Estimates from a network trained on simulations for possibly hypothetical materials.

crystal  method  remark  work of separation [J m-2]
film of orthorhombic BaPd(010) on cubic La<sub>2</sub>Zr<sub>2</sub>O<sub>7</sub>(110)  ML-r²SCAN+rVV10  this method failed a lab check  0.63
film of orthorhombic V<sub>2</sub>B<sub>3</sub>(010) on cubic SrN<sub>2</sub>O<sub>6</sub>(110)  ML-r²SCAN+rVV10  this method failed a lab check  3.42
film of cubic VH<sub>2</sub>(111) on tetragonal ZnF<sub>2</sub>(100)  ML-r²SCAN+rVV10  this method failed a lab check  0.80
film of hexagonal ScAl<sub>3</sub>C<sub>3</sub>(0001) on cubic LaAlO<sub>3</sub>(100)  ML-r²SCAN+rVV10  this method failed a lab check  2.69
Pm-3m TmAu(110) on F-43m SiC(110)  ML-r²SCAN+rVV10  this method failed a lab check  2.94
film of trigonal Te(10-10) on tetragonal Ba<sub>2</sub>OTe(001)  ML-r²SCAN+rVV10  this method failed a lab check  0.34
Pa-3 PdAs2(100) on Pn-3m Cu2O(111)  ML-r²SCAN+rVV10  this method failed a lab check  1.37
R-3 NiTiO3(0001) on Pm-3m UO3(110)  ML-r²SCAN+rVV10  this method failed a lab check  1.19
film of cubic BaMoO<sub>3</sub>(111) on cubic BaNbO<sub>3</sub>(100)  ML-r²SCAN+rVV10  this method failed a lab check  2.79
film of hexagonal MoC(10-10) on orthorhombic Rh<sub>2</sub>O<sub>3</sub>(100)  ML-r²SCAN+rVV10  this method failed a lab check  3.06
film of monoclinic SrBi<sub>2</sub>O<sub>4</sub>(100) on cubic ZnSe(100)  ML-r²SCAN+rVV10  this method failed a lab check  0.46
film of tetragonal SmSF(001) on cubic GaAs(111)A, fit 3  ML-r²SCAN+rVV10  this method failed a lab check  0.83
film of cubic TaN(100) on orthorhombic OsSb<sub>2</sub>(110)  ML-r²SCAN+rVV10  this method failed a lab check  1.58
film of rhombohedral Ni<sub>3</sub>C(01-12) on orthorhombic TiSi(210)  ML-r²SCAN+rVV10  this method failed a lab check  4.01
film of rhombohedral NiS(02-21) on cubic LaN(100)  ML-r²SCAN+rVV10  this method failed a lab check  1.57
film of cubic Ni<sub>3</sub>Si(111) on rhombohedral Ba<sub>2</sub>NF(10-14)  ML-r²SCAN+rVV10  this method failed a lab check  1.45
film of rhombohedral Ga<sub>2</sub>O<sub>3</sub>(0001) on hexagonal AcBr<sub>3</sub>(10-10)  ML-r²SCAN+rVV10  this method failed a lab check  0.58
R3m NiS(10-11) on P3121 GaPO4(10-10)  ML-r²SCAN+rVV10  this method failed a lab check  0.49
film of hexagonal WS<sub>2</sub>(0001) on hexagonal LaSeF(0001)  ML-r²SCAN+rVV10  this method failed a lab check  0.30
film of orthorhombic SrCO<sub>3</sub>(001) on rhombohedral Bi<sub>2</sub>Se<sub>3</sub>(0001)  ML-r²SCAN+rVV10  this method failed a lab check  0.26
film of cubic CdF<sub>2</sub>(110) on cubic BaSnO<sub>3</sub>(100)  ML-r²SCAN+rVV10  this method failed a lab check  1.51
film of cubic BaF<sub>2</sub>(110) on monoclinic AlGa<sub>3</sub>N<sub>4</sub>(010) [wurtzite (11-20)]  ML-r²SCAN+rVV10  this method failed a lab check  0.89
Fm-3m SnTe(100) on P42/nmc HfO2(001)  ML-r²SCAN+rVV10  this method failed a lab check  0.41
film of hexagonal Zr(10-11) on tetragonal LaCuOS(001)  ML-r²SCAN+rVV10  this method failed a lab check  2.85